Estimated by a model fitted to DFT

wurtzite AlN, B substituting for Al paired with a Sn_Al substitution / ML-HSE06 / fixed-charge binding energy (q = -1) 0.72 eV